Machine-learning estimates, not calculations

crystal; functional; remark; work of separation [J/m²]
AgCl(110) with a Ru5Si3(110) overlayer; ML-estimated r2SCAN+rVV10; this method failed a lab check: work of separation; 1.88
P42/mnm CrO2(100) on Fm-3m NaBr(100); ML-estimated r2SCAN+rVV10; this method failed a lab check: work of separation; 0.41
InSb(110) with a Tm(0001) overlayer; ML-estimated r2SCAN+rVV10; this method failed a lab check: work of separation; 2.12
Ti3InN(100) with a Pb(100) overlayer; ML-estimated r2SCAN+rVV10; -; 1.83
BaSnO3(100) with a hexagonal NbN(10-10) overlayer; ML-estimated r2SCAN+rVV10; this method failed a lab check: work of separation; 2.04
I4/mcm Fe2B(001) on P63/m Nb3Te4(10-10); ML-estimated r2SCAN+rVV10; -; 2.41
SiC2N4(110) with a PrPt2(110) overlayer; ML-estimated r2SCAN+rVV10; this method failed a lab check: work of separation; 1.24
Ba3Nb2O8(01-12) with a TaSi2(10-10) overlayer; ML-estimated r2SCAN+rVV10; this method failed a lab check: work of separation; 1.28